ML estimates for possibly hypothetical materials:

formula, symmetry, method, ionization energy [eV]
Zr2ON2 (110) surface, Fddd, ML-r2SCAN+rVV10, 5.23
SiAsS (11-1) surface, C2/m, ML-r2SCAN+rVV10, 5.49
Th3SbAs3 (103) surface, P-4, ML-r2SCAN+rVV10, 4.26
AuIrO2 (0001) surface, R-3m, ML-r2SCAN meta-GGA, 5.56
P2H33C17NO4 (110) surface, P-1, ML-r2SCAN meta-GGA, 5.47
MnInCrS4 (211) surface, Imma, ML-r2SCAN meta-GGA, 5.65
Ca7Cu2Sb2Te6 (11-20) surface, R-3m, ML-r2SCAN+rVV10, 3.86
ordered K0.25RbLi0.75WO4 (010) surface, P1, ML-r2SCAN meta-GGA, 6.19